* monolayer h-BN on Ti(0001): ML-r²SCAN+rVV10 with HSE06 band edges (remark: this method failed a lab check) φBn 1.9 eV